Machine-learning estimates, not calculations

Within estimated r2SCAN+rVV10, hexagonal NbN(10-12) covered by TaMoN(001) is found to have a work of separation of 2.9 J m⁻².